According to ML-HSE, Tb3O4F (R-3m) has an optical permittivity ε_opt of 3.6.